Machine-learning estimates, not calculations

monoclinic hafnium(IV) oxide (P2$_1$/c), P–vacancy pair moving on the O sublattice, triply positive | ML-predicted HSE06 hybrid DFT | migration barrier: 2.42 eV